Estimates for ideal, clean interfaces

rutile IrO₂ (100) on cubic NiAl (110) by estimated r2SCAN+rVV10 -> ideal work of separation 3.41 J m⁻²
trigonal TiS₂ (0001) on zircon-type ZrSiO₄ (100) by estimated r2SCAN+rVV10 -> ideal work of separation 0.32 J m⁻²
I4/mmm Pt2Si(100) on R-3m NaYS2(10-14) by estimated r2SCAN+rVV10 (remark: this method failed a lab check: work of separation) -> ideal work of separation 0.97 J m⁻²
tetragonal Ti₅Se₄ (110) on orthorhombic HfSi₂ (021) by estimated r2SCAN+rVV10 -> ideal work of separation 1.1 J m⁻²
Fm-3m InTe(100) on Fm-3m DyH2(110) by estimated r2SCAN+rVV10 -> ideal work of separation 1.18 J m⁻²
cubic LaPd₃ (111) on hexagonal Ni₃N (0001) by estimated r2SCAN+rVV10 -> ideal work of separation 3.3 J m⁻²
wurtz-stannite AgCd₂GaS₄ (100) on rock-salt CdO (100) by estimated r2SCAN+rVV10 -> ideal work of separation 0.82 J m⁻²
cubic Co₂MnSi (110) on cubic InSb (110) by estimated r2SCAN+rVV10 (remark: this method failed a lab check: work of separation) -> ideal work of separation 1.79 J m⁻²
Fm-3m Th(100) on Fd-3m LaRu2(110) by estimated r2SCAN+rVV10 -> ideal work of separation 3.71 J m⁻²
C40 TaGe₂ (10-10) on cubic CoSi₂ (111) by estimated r2SCAN+rVV10 -> ideal work of separation 2.82 J m⁻²
rhombohedral Y₂C (0001) on bcc Li (111) by estimated r2SCAN+rVV10 -> ideal work of separation 1.17 J m⁻²
chalcopyrite MgGeP₂ (100) on α-CdP₂ (110) by estimated r2SCAN+rVV10 -> ideal work of separation 0.8 J m⁻²
P63/mmc Ti2AlC(0001) on F-43m NdPdBi(110) by estimated r2SCAN+rVV10 (remark: this method failed a lab check: work of separation) -> ideal work of separation 2.76 J m⁻²
tetragonal CoPt (100) on orthorhombic PtSi (100) by estimated r2SCAN+rVV10 -> ideal work of separation 3.92 J m⁻²
Pbcn MgTe2O5(001) on I-42d CuGaS2(110) by estimated r2SCAN+rVV10 -> ideal work of separation 0.57 J m⁻²
monoclinic NbAs₂ (20-1) on bcc Nb (110) by estimated r2SCAN+rVV10 -> ideal work of separation 4.39 J m⁻²